Surrogate-model predictions

At the surrogate r²SCAN+rVV10 level, HgIn(01-12) deposited on TiRe(100) shows an interface separation energy of 2.9 J m⁻².

According to surrogate r²SCAN+rVV10, P-43m Cu3TaSe4(110) on P-4m2 InGaSb2(100) [zincblende (110)] has an interface separation energy of 0.6 J m⁻².

According to surrogate r²SCAN+rVV10, 1T'-MoTe₂(001) deposited on NbO(100) has an interface separation energy of 1.54 J m⁻².

At the surrogate r²SCAN+rVV10 level, ZnV₂O₆(201) deposited on AgScSe₂(10-10) shows an interface separation energy of 0.82 J m⁻².

According to surrogate r²SCAN+rVV10, Cs₂PtC₂(10-10) deposited on MgIn₂S₄(100) has an interface separation energy of 0.48 J m⁻².

At the surrogate r²SCAN+rVV10 level, TaAs₂(20-1) deposited on VNi₃(001) shows an interface separation energy of 3.62 J m⁻².

At the surrogate r²SCAN+rVV10 level, Os(10-11) deposited on NdPt₂(110) shows an interface separation energy of 4.1 J m⁻².

According to surrogate r²SCAN+rVV10, LaRh₂(111) deposited on ZnSiO₃(110) (remark: this method failed a lab check: work of separation) has an interface separation energy of 1.82 J m⁻².

According to surrogate r²SCAN+rVV10, Ba₂ZnN₂(101) deposited on wurtzite CuI(10-10) has an interface separation energy of 0.42 J m⁻².

According to surrogate r²SCAN+rVV10, I222 Ag2BaSnSe4(001) on F-43m GaSb(110) has an interface separation energy of 0.43 J m⁻².

According to surrogate r²SCAN+rVV10, Ru₅Si₃(110) deposited on BeTe(110) (remark: this method failed a lab check: work of separation) has an interface separation energy of 1.94 J m⁻².

At the surrogate r²SCAN+rVV10 level, Ta₂Ni(110) deposited on SrNb₄O₆(001) shows an interface separation energy of 2.73 J m⁻².

According to surrogate r²SCAN+rVV10, AlB2-type YSi₂(10-10) deposited on Pr₂O₂S(01-11) (remark: this method failed a lab check: work of separation) has an interface separation energy of 0.76 J m⁻².

At the surrogate r²SCAN+rVV10 level, V₂C(111) deposited on Sn(100) shows an interface separation energy of 2.83 J m⁻².

According to surrogate r²SCAN+rVV10, P-3m1 BaMg2Bi2(0001) on R-3m B6O(0001) has an interface separation energy of 1.64 J m⁻².

According to surrogate r²SCAN+rVV10, Pmn21 AgCd2GaS4(100) on R-3m NaHoS2(0001) has an interface separation energy of 0.51 J m⁻².